Machine-learning estimates for known or invented materials.

ML-r²SCAN gives GaO<sub>2</sub>Y (01-12) [R-3m, No. 166] an ionization potential of 3.88 eV.

ML-r2SCAN+rVV10 gives CaO<sub>4</sub>PdSc (100) [C2/c, No. 15] an ionization potential of 4.38 eV.

ML-r2SCAN+rVV10 predicts that Br<sub>8</sub>PdPt<sub>7</sub>Se<sub>7</sub>Te (010) [P1, No. 1] has an ionization potential of 6.09 eV.

ML-r2SCAN+rVV10 predicts that the (120) surface of K2Li2MgNb2Cr2O12 [Pna21] has an ionization potential of 4.24 eV.

ML-r2SCAN+rVV10 gives Cl<sub>3</sub>CsGaNaTl (10-1) [C2, No. 5] an ionization potential of 4.50 eV.

ML-r2SCAN+rVV10 gives InMg<sub>2</sub>N<sub>4</sub>P (102) [I-42m, No. 121] an ionization potential of 4.66 eV.

ML-r²SCAN predicts that the (010) surface of KNa3Li12S8 [P-1] has an ionization potential of 4.35 eV.

ML-r²SCAN predicts that HfS<sub>8</sub>V<sub>5</sub> (100) [Cmc2<sub>1</sub>, No. 36] has an ionization potential of 5.02 eV.

ML-r2SCAN+U predicts that Ba<sub>2</sub>O<sub>6</sub>ScU (210) [Fm-3m, No. 225] has an ionization potential of 3.17 eV.

ML-r²SCAN gives O<sub>4</sub>TeTl<sub>2</sub> (021) [Pnma, No. 62] an ionization potential of 6.06 eV.

ML-r2SCAN+rVV10 predicts that the (001) surface of Ba2Ca3O5 [I4/mmm] has an ionization potential of 3.18 eV.

ML-r²SCAN gives K<sub>2</sub>Mo<sub>2</sub>S<sub>7</sub> (001) [P-1, No. 2] an ionization potential of 5.21 eV.